formula, symmetry, case, theory, diffusion barrier [eV]
NaAtF6, No. 148, "F vacancy hopping, ion charge: -1, path: the easiest", ML-r2SCAN on a learned potential's paths, 0.3